Approximate values: calculated results with some random noise added.

Approximate DFT-HSE06 | a pair made of a carbon substitutional on oxygen and the gallium self-interstitial in beta-Ga2O3 (C2/m, monoclinic) (remark: C_O–Ga_i(+7) may not be converged; C_O–Ga_i(+6) may not be converged) | Ec − ε(7+/6+) | 2.5 eV
Turning to W(110) on an Y2O3(110) substrate, the approximate r²SCAN+rVV10 with HSE06 band edges Ec − EF at the interface amounts to 2.14 eV.
The approximate HSE06 + SOC number for the valence band lineup (Si0.90625Sn0.09375 measured from Ge) of the Si1−xSnx (x = 0.09375)/Ge heterojunction grown on Si0.25Ge0.75(001) is about -0.62 eV.
For migration of the nickel interstitial in polar orthorhombic HfO2 (Pca2_1, orthorhombic, net charge 0), we find the approximate DFT-HSE06 migration energy barrier along the [0 0 1] direction to be about 1.34 eV.
Result for the Nb2O5(100)/rhombohedral LaAlO3(0001) heterointerface, approximate r²SCAN+rVV10 with HSE06 band edges level, valence band lineup (Nb2O5 measured from LaAlO3): 0.50 eV.
In approximate DFT-HSE06, the E_bind for (Ca_Al–Zn_Al)^2- from Ca_Al^1- + Zn_Al^1- (positive means attraction) associated with Ca on Al's site next to Zn on Al's site in alpha-Al2O3 (R-3c) is about -0.16 eV.
For Al_Si in the film at the a-Ti0.50Si0.50/Si interface (wide sample 9, site 1, coordination: 2 Ti, 2 Si), we find the approximate HSE06 + SOC electron Schottky barrier shift ΔφBn to be 0.0 eV.
This section concerns a pair made of a silicon substitutional on aluminum and a zirconium substitutional on aluminum in corundum (Al2O3), whose metastable ε(1+/0) − Ev in approximate DFT-HSE06 is about 5.32 eV.
